* CoP2 (C2/m): ML-r²SCAN+rVV10 volumetric mass density 5.21 g/cc
* Be3Ga2O18Si6 (C222): ML-r²SCAN volumetric mass density 3.01 g/cc
* MoO42Pb15RbSbV9 (P4_122): ML-r²SCAN volumetric mass density 7.37 g/cc
* MoO36W11 (Pmmm): ML-r²SCAN+U volumetric mass density 6.78 g/cc
* Ti3Ta3N7 (P1): ML-GGA-PBEsol volumetric mass density 9.8 g/cc
* HfPtCuAl (F-43m): ML-r²SCAN volumetric mass density 12.5 g/cc
* CFe2Pd2Tb2 (C2/m): ML-GGA-PBEsol volumetric mass density 9.9 g/cc
* Al7Y3Zn4 (I-43m): ML-r²SCAN volumetric mass density 4.58 g/cc
* FeHf3Pd17Rh7 (P-3m1): ML-r²SCAN volumetric mass density 12.4 g/cc
* Br2HgPTl (Fddd): ML-r²SCAN+rVV10 volumetric mass density 6.67 g/cc
* PdSb2Si6 (P-62m): ML-r²SCAN volumetric mass density 4.53 g/cc
* Nb2S4Tl3 (R-3m): ML-r²SCAN+rVV10 volumetric mass density 7.68 g/cc
* Sc3GaO4 (Cmmm): ML-r²SCAN volumetric mass density 4.31 g/cc
* Co5PdSi4 (Cmmm): ML-r²SCAN volumetric mass density 7.74 g/cc
* SeTe5Zr4 (C2/m): ML-r²SCAN+rVV10 volumetric mass density 6.69 g/cc
* CoIrNbRu (Pmmm): ML-r²SCAN volumetric mass density 13.3 g/cc